Surrogate-model predictions

crystal & symmetry & system & method & remark & result \\
\hline
diamond-cubic Si & Fd3̄m, No. 227 & Pdᵢ diffusion, doubly positive & ML-estimated DFT-HSE06 & - & migration barrier 0.65 eV \\
monoclinic ZrO₂ & P2₁/c, No. 14 & complex formed by Ga at the Zr position and interstitial N & ML-DFT-HSE06 & shallow levels aren't counted & (2-/0) thermodynamic transition level above the valence band edge 2.94 eV \\
Cu2O & Pn-3m & Si on O's site next to interstitial Ni & ML-DFT-HSE06 & - & E_bind for Si_O[0] + Niᵢ[1+] ⇌ (Si_O–Niᵢ)[1+] (positive if bound) 0.6 eV \\
4H-SiC & P63mc & Ga on C's site next to Mg on Si's site & surrogate DFT-HSE06 & - & E_bind for Ga_C[1+] + Mg_Si[0] ⇌ (Ga_C–Mg_Si)[1+] (positive if bound) 2.29 eV \\
zinc-blende ZnS & F4̄3m, No. 216 & complex formed by Ga at the Zn position and interstitial H & estimated DFT-HSE06 & - & E_bind for E_F = E_v + E_g/2 (positive if bound) 0 eV \\
cubic diamond (C) & - & complex formed by a substitutional B atom and interstitial H & ML-DFT-HSE06 & shallow levels aren't counted & (2-/1-) thermodynamic transition level below the conduction band edge 0.25 eV \\
α-quartz GeO₂ & P3₁21, No. 152 & Moᵢ diffusion, triply positive & surrogate DFT-r2SCAN & - & migration barrier 1.2 eV \\
monoclinic HfO₂ & - & complex formed by interstitial K and interstitial N & surrogate DFT-HSE06 & - & E_bind for n-type limit, E_F = E_c (positive if bound) 0.91 eV \\
zinc-blende GaP & F4̄3m, No. 216 & complex formed by B at the Ga position and Sn at the Ga position & ML-estimated DFT-HSE06 & - & E_bind for E_F = E_v + E_g/2 (positive if bound) 0.06 eV \\
alpha-quartz SiO₂ & - & complex formed by Lu at the Si position and Zr at the Si position & ML-predicted DFT-HSE06 & shallow levels aren't counted & (1-/0) thermodynamic transition level above the valence band edge 2.39 eV \\
bixbyite In₂O₃ & - & complex formed by W at the In position and the O vacancy & ML-predicted DFT-HSE06 & shallow levels aren't counted & (2+/3+) thermodynamic transition level below the conduction band edge 0.31 eV \\
anatase TiO2 & I41/amd & Cl on O's site next to In on Ti's site & ML-estimated DFT-HSE06 & - & E_bind for Cl_O[7+] + In_Ti[1-] ⇌ (Cl_O–In_Ti)[6+] (positive if bound) 0.77 eV \\
hexagonal GaN & - & complex formed by Cd at the Ga position and La at the Ga position & ML-DFT-HSE06 & shallow levels aren't counted & (0/1+) thermodynamic transition level above the valence band edge 0.1 eV \\
CaF₂ & Fm3̄m, No. 225 & complex formed by Y at the Ca position and interstitial N & estimated DFT-HSE06 & - & E_bind for E_F = E_v + E_g/2 (positive if bound) 0.91 eV \\
2H-AlN & - & complex formed by the N vacancy and interstitial Li & ML-DFT-HSE06 & shallow levels aren't counted & (1-/0) thermodynamic transition level below the conduction band edge 0.93 eV \\
zinc-blende ZnSe & - & complex formed by Ga at the Zn position and In at the Zn position & surrogate DFT-HSE06 & - & E_bind for neutral defects (positive if bound) 0.46 eV \\
zinc-blende AlAs & F-43m & Hf on Al's site next to interstitial Fe & ML-predicted DFT-HSE06 & shallow levels aren't counted & (0/1+) thermodynamic transition level above the valence band edge 1.83 eV \\
diamond-cubic Ge & Fd-3m & P on Ge's site next to interstitial Li & estimated DFT-HSE06 & - & E_bind for neutral defects (positive if bound) 0.02 eV \\
hexagonal La₂O₃ & P3̄m1, No. 164 & complex formed by interstitial C and interstitial N & ML-estimated DFT-HSE06 & shallow levels aren't counted & (3-/1-) thermodynamic transition level above the valence band edge 4.05 eV \\
β-Si₃N₄ & P6₃/m, No. 176 & complex formed by Lu at the Si position and the N vacancy & ML-estimated DFT-HSE06 & - & E_bind for n-type limit, E_F = E_c (positive if bound) 0.23 eV \\
HfZrO₄ & Pc, No. 7 & complex formed by Al at the Zr position and Ge at the Zr position, ordered alloy structure & surrogate DFT-HSE06 & shallow levels aren't counted & (3-/1-) thermodynamic transition level below the conduction band edge 1.3 eV \\
rutile SnO2 & P42/mnm & Zn on Sn's site next to Zr on Sn's site & ML-estimated DFT-HSE06 & - & E_bind for Zn_Sn[0] + Zr_Sn[0] ⇌ (Zn_Sn–Zr_Sn)[0] (positive if bound) 0.56 eV \\
zinc-blende SiGe & F4̄3m, No. 216 & complex formed by Ag at the Ge position and Zn at the Ge position, ordered alloy structure & ML-DFT-HSE06 & shallow levels aren't counted & (2-/1-) thermodynamic transition level above the valence band edge 0.46 eV \\
orthorhombic Si₂N₂O & Cmc2₁, No. 36 & Fᵢ diffusion, singly positive & ML-estimated DFT-r2SCAN & - & migration barrier 1.28 eV \\
rock-salt MgO & Fm3̄m, No. 225 & diffusion of Mg-site Ge via Mg vacancies, net charge 0 & surrogate DFT-HSE06 & - & migration barrier 2.66 eV \\
2H-MoS₂ & P6₃/mmc, No. 194 & complex formed by La at the Mo position and W at the Mo position & surrogate DFT-HSE06 & - & E_bind for La_Mo[0] + W_Mo[0] ⇌ (La_Mo–W_Mo)[0] (positive if bound) 0.07 eV \\
zinc-blende InP & F4̄3m, No. 216 & complex formed by Si at the In position and interstitial Cu & surrogate DFT-HSE06 & - & E_bind for Si_In[1+] + Cuᵢ[1+] ⇌ (Si_In–Cuᵢ)[2+] (positive if bound) -0.26 eV \\
zinc-blende GaAs & F4̄3m, No. 216 & complex formed by antisite Ga on the As sublattice and Sr at the Ga position & estimated DFT-HSE06 & - & E_bind for p-type limit, E_F = E_v (positive if bound) 1.06 eV \\
CuAu-I ordered InGaAs2 & P-4m2 & C on As's site next to F on As's site, an ordered alloy & ML-DFT-HSE06 & - & E_bind for C_As[1-] + F_As[2+] ⇌ (C_As–F_As)[1+] (positive if bound) 0.65 eV \\
alpha-Al₂O₃ & - & complex formed by Ba at the Al position and F at the O position & estimated DFT-HSE06 & shallow levels aren't counted & (2-/0) thermodynamic transition level above the valence band edge 7.49 eV \\
rhombohedral LaAlO3 & R-3c & As on O's site next to Zn on La's site & surrogate DFT-HSE06 & shallow levels aren't counted & (2+/4+) thermodynamic transition level below the conduction band edge 3.85 eV \\
ceria (CeO2) & Fm-3m & Si on Ce's site next to Sn on Ce's site & ML-predicted DFT-HSE06 & - & E_bind for neutral defects (positive if bound) 0.32 eV \\